To the reader: each result here is what a machine-learned model estimates the named functional would give, not a calculation or measurement. Some random noise has been added.

[estimated r2SCAN+rVV10] The film-substrate work of separation (including relaxation, with the impurity remaining on the surface where it is more stable) for TiN (001) bonded to TiSi-terminated Ti5Si3 (0001) with O impurities at 6.3e14 cm⁻² in between (remark: this method has passed no lab check, and failed one on pairs that react) is 1.3 J/m^2.
For reference, the estimated r²SCAN interfacial work of separation for Sn (100) on Ti-terminated Ti2GaC (0001) with Cl at 7.2 atoms per nm² between them (remark: not checked against measurements) is 0.12 J/m^2.
For an overlayer of Mo (110) on Pd-terminated PdCoO2 (0001) with 5.8 B atoms per square nanometre at the buried interface (remark: this method has passed no lab check, and failed one on pairs that react), the relaxed separation work (lower of the values for leaving the impurity on the film or on the substrate) expected from estimated r2SCAN+rVV10 is 5.4 J/m^2.
This section concerns an overlayer of Ir (111) on baddeleyite-type HfO2 (111) with 0.13 ML of H at the buried interface (remark: not checked against measurements), whose relaxed work of separation in estimated r²SCAN is 0.7 J/m^2.
Next is La5Si3 on Si (100) with the Ti_i defect at the interface (remark: an idealized interface), where estimated r²SCAN puts the segregation energy (negative when the best interface site is more stable than a site inside the semiconductor) at about -1.0 eV.
Entry for amorphous Al0.9Mg0.1O1.45 on SiGe (100) with a substitutional Zn atom at the interface (remark: an idealized interface; a learned potential made the glass): estimated r²SCAN segregation energy per atom (most stable interface position minus a position inside the semiconductor) = -0.3 eV.
Evaluating the dopant segregation energy (best interface site relative to the semiconductor interior, negative if the interface is preferred) for substitutional N on the Ge site at the interface that Ge (110) forms with LaGe (remark: an idealized interface) with estimated r²SCAN gives -4.1 eV.
Note on the In-on-Ge substitution in the interfacial region of Mo3Ge (A15)/Ge (111) (remark: an idealized interface): segregation energy (dopant energy at the best interface site minus that inside the semiconductor) with estimated r²SCAN is about -0.58 eV.
Estimated HSE06 puts the incremental binding energy (separate cluster and interstitial minus the combined complex, all neutral) for the defect in diamond-cubic germanium made by adding interstitial Pt to a vacancy whose nearest neighbours include four B at 3.81 eV.
Result for the W (110)/MgO (001) boundary decorated with 1.4e15 atoms/cm² of B (remark: not checked against measurements), estimated r²SCAN level, interfacial work of separation (both surfaces relaxed, impurity retained by the one that binds it more strongly): 0.4 J/m^2.
The estimated r²SCAN interfacial segregation energy (energy at the preferred interface site, taking the semiconductor interior as zero) for a single W interstitial placed at the amorphous Si0.9Ge0.1O2-on-Si (100) interface (remark: an idealized interface; a learned potential made the glass) is 0.03 eV.
Result for Sr substituting for Ge adjacent to Fe substituting for Ge in zincblende SiGe (chemically ordered alloy), estimated HSE06 level, pair binding energy (neutral defects, positive if bound): 1.07 eV.
Estimated separation energy per unit area (after relaxation, impurity kept on the side that minimizes the energy) for the Cd (0001)-on-tetragonal zirconia-type HfO2 (001) interface carrying Ti at a coverage of 1 ML (remark: this method failed a lab check: a work of adhesion's change between two substrates) (estimated r2SCAN+rVV10): 2.14 J/m^2.
Using estimated r²SCAN, we find that the bulk-to-interface segregation energy for S substituting for Si at the interface between Pt2Si (ThH2 type) and Si (111) (remark: an idealized interface) is -1.49 eV.
Q: What is the estimated r²SCAN relaxed separation work for Pb (001) on WSi2 (110) with Zr impurities at 2.1e14 cm⁻² trapped beneath the film (remark: not checked against measurements)? A: about 1.73 J/m^2.
The entry for CuZn (110) deposited over 1.0e15 C atoms per square centimetre on Zr-terminated Zr2SnC (0001) (remark: this method has passed no lab check, and failed one on pairs that react) records the estimated r2SCAN+rVV10 relaxed work of separation (cost per unit area of detaching the film, with the impurity on the more favourable face) as 2.7 J/m^2.
Entry for the Sb_Si substitutional defect at the boundary between Si (100) and a film of Rh2Sb (relaxed from COD 7222905) (remark: an idealized interface): estimated r²SCAN segregation energy per atom (most stable interface position minus a position inside the semiconductor) = about -0.9 eV.
The predicted relaxed separation work (lower of the values for leaving the impurity on the film or on the substrate) for the Mo (110)/La2SiO5 (-101) interface with 6.2e14 atoms/cm² of B (remark: this method failed a lab check: a work of adhesion's change between two substrates), using estimated r2SCAN+rVV10, is 1.2 J/m^2.
